Properties predicted by machine learning for possibly hypothetical materials (not simulated directly):

Q: What does ML-r²SCAN+U+rVV10 give for Cr2Rb3Cl9 (P63/mmc, hexagonal)?
A: The bulk elastic modulus is 17.6 GPa.

Q: What does ML-DFT-r2SCAN give for SnAl5Sc6 (Cmmm, orthorhombic)?
A: The bulk elastic modulus is 80 GPa.